{"formula": "Cd(0001)–rutile-type IrO2(110) interface", "xc": "ML-r2SCAN+rVV10", "remark": "this method failed a lab check", "work of separation [J/m²]": 1.95}
{"formula": "Au(001) on ZrC(001) (rock salt structure)", "xc": "ML-r2SCAN+rVV10", "remark": "this method failed a lab check", "work of separation [J/m²]": 2.20}
{"formula": "Rh(001)–Mg-terminated aluminium diboride-type MgB2(0001) interface", "xc": "ML-r2SCAN+rVV10", "remark": "this method failed a lab check", "work of separation [J/m²]": 4.46}
{"formula": "Pt(111) on MoB(112) (α-MoB structure)", "xc": "ML-r2SCAN+rVV10", "remark": "this method failed a lab check", "work of separation [J/m²]": 4.41}
{"formula": "Ir(001) on SrO-ended SrTiO3(001) (cubic perovskite structure)", "xc": "ML-r2SCAN+rVV10", "remark": "this method failed a lab check", "work of separation [J/m²]": 1.24}
{"formula": "Pb(111)–B-type pentoxide-type Ta2O5(100) interface", "xc": "ML-r2SCAN+rVV10", "remark": "this method failed a lab check", "work of separation [J/m²]": 0.41}
{"formula": "Nb(110)–niobium monoxide-type NbO(110) interface", "xc": "ML-r2SCAN+rVV10", "remark": "this method failed a lab check", "work of separation [J/m²]": 3.65}
{"formula": "Mg(0001)–TaN(11−20) (ε-TaN type) interface", "xc": "ML-r2SCAN+rVV10", "remark": "this method failed a lab check", "work of separation [J/m²]": 1.68}